Surrogate-model predictions

ML-predicted r2SCAN run on SiO2, interstitial As, q = +3, α-quartz finished: migration enthalpy = 0.57 eV
ML-predicted r2SCAN run on α-Al2O3, Ni interstitial in charge state +1 finished: migration barrier = 2.08 eV
ML-predicted r2SCAN run on monoclinic ZrO2, I atom at an interstitial site with charge +3 finished: migration energy = 2.16 eV
estimated r2SCAN run on 3C-SiC, vacancy-mediated Zn_Si (V_Si partner), q = 0 finished: diffusion barrier = 4.86 eV
estimated HSE06 run on InP in F-43m, +2 state of interstitially diffusing He, zinc-blende finished: migration barrier = 1.13 eV
ML-r2SCAN run on GeO2, Pt atom at an interstitial site in the 0 charge state, rutile finished: migration barrier = 0.82 eV
surrogate HSE06 run on zinc-blende BAs, diffusing Be interstitials with charge +2 finished: energy barrier for diffusion (excluding formation) = 1.11 eV
estimated r2SCAN run on ZnS in F-43m, interstitial Te diffusion, zinc-blende, charge 0 finished: kinetic barrier to long-range diffusion = 0.68 eV